formula; symmetry; case; theory; remark; result
amorphous In54Si39Al7 oxide; -; -; ML-r²SCAN+rVV10; a learned potential made the glass; mass density 4.84 g cm⁻³
Li₃Sb₄O₁₂; P1̄; -; ML-r²SCAN, quasi-harmonic to first order; -; α_V/3 at 300 K (r2SCAN) 11.2 ×10⁻⁶ K⁻¹
Mg₂Zr₁₈GaO₂₂; P6₃/mmc; -; ML-HSE06 hybrid DFT; -; predicted band-gap energy 0.00 eV
La₂CoPtN; Imm2; (013)-oriented surface; ML-r2SCAN meta-GGA; -; surface energy 1.10 J m⁻²
a-ZrO₂ with a W₃La metal gate; -; -; ML-r2SCAN meta-GGA; "a learned potential made the glass; this method failed a lab check"; metal gate effective work function 3.57 eV
K (110)/BaSO₄ (100) stack; -; -; ML-r²SCAN+rVV10 with HSE06 band edges; -; Φ_Bn 1.65 eV
W5SeS; C2/m; -; ML-vdW-DF-cx; -; formation energy from the elements -0.07 eV/atom
Ag₂CdSiTeS₃; C2/c; Sb_Te defect; ML-r²SCAN+rVV10 with HSE06 band edges; further charges may be stable; (0/−) acceptor level above the valence band 0.90 eV
SrO2; Immm; -; ML-r2SCAN meta-GGA; without LO-TO splitting; highest phonon wavenumber at q = 0 (without LO–TO splitting) 920 cm⁻¹
In (101) [I4/mmm]/KNbO₃ (010) [Amm2] Schottky contact; -; -; ML-r²SCAN+rVV10 with HSE06 band edges; this method failed a lab check; Φ_Bn -0.15 eV
Cs₅SbO₅; Pna2₁; (112)-oriented surface; ML-r2SCAN meta-GGA; -; surface energy 0.28 J m⁻²
MgZr₂Al₃; R3̄m; -; ML-r2SCAN meta-GGA; -; predicted band-gap energy 0.00 eV
Cu₂Zn(SO₃)₂·2H₂O; P2₁/c; -; ML-HSE06 hybrid DFT; -; predicted band-gap energy 4.46 eV
Ca(IO₃)₂·F₂O; P2₁/c; -; ML-r²SCAN0; -; static dielectric constant κ 6.7
Ba₂PdMg; R3m; -; ML-r²SCAN+rVV10; -; plasma energy 2.49 eV
IrSi/6H-SiC (0001); -; -; ML-r²SCAN with HSE06 band edges; this method failed a lab check; Φ_Bn 1.65 eV
LaSc₀.₇₅Al₀.₂₅O₃/YScO₃ heterojunction (substrate: SrTiO₃(001)); -; -; an ML model of a dielectric-dependent hybrid + spin-orbit coupling; this method failed a lab check; conduction band offset of the second layer with respect to the first layer 0.43 eV
Ca₁₀Cu₄SbRh₃O₂₄; Cm; V_O⁰ defect, μ_O at the O-rich limit; ML-r2SCAN meta-GGA; -; formation energy 1.22 eV
A15 Mo; -; dilute-limit Cu incorporation; ML-r2SCAN meta-GGA; -; solution energy referenced to the solute's elemental chemical potential 0.75 eV
La₄Pt₂CO; I4/m; -; ML-r2SCAN meta-GGA; -; plasma energy 2.70 eV
In₃Ge₂; Pm3̄m; -; ML-r2SCAN meta-GGA; -; B_0 48.7 GPa
SnMo₂O; Pnna; (103)-oriented surface; ML-r2SCAN meta-GGA; -; work function φ 4.32 eV
monolayer h-BN on TiS2; -; -; ML-r²SCAN+rVV10 with HSE06 band edges; this method failed a lab check; Φ_Bn 3.99 eV
W (110)/MoC (101̄1) stack; -; -; ML-r²SCAN+rVV10; this method failed a lab check; ideal work of separation (W_sep) 4.87 J m⁻²
NaSr₂TcN₄; P6₃22; -; ML-r2SCAN meta-GGA; -; effective mass of electrons 1.29 m₀
Ge2SeS3; P21; (30-1) surface, from the bulk band edges; ML-HSE06 hybrid DFT; -; ionisation energy 6.89 eV
a-HfO₂ with a GaNi metal gate; -; -; ML-r2SCAN meta-GGA; a learned potential made the glass; unrelaxed work of adhesion 0.96 J m⁻²
non-crystalline 95.8GeO₂·4.2Al₂O₃; -; -; an ML model of a learned potential; -; mass density 3.10 g cm⁻³
As₂Ir₂Ga; C2/c; Ir–Ga antisite pair, charge: 0; ML-r2SCAN meta-GGA; -; swap energy ΔE_swap for two nearby atoms 2.23 eV
Pm-3m LuMg(100) on P42/mnm SnO2(100), fit 2; -; -; ML-r²SCAN+rVV10; this method failed a lab check; separation work 5.42 J m⁻²
AgInGeTe₄; I4̄; Sr_Ag defect; ML-r²SCAN+rVV10 with HSE06 band edges; further charges may be stable; (+/0) donor level above the valence band 1.20 eV
Ca₄TeSe₃; R3m; V_Ca defect; ML-HSE06 hybrid DFT; further charges may be stable; (+/0) donor level above the valence band 0.52 eV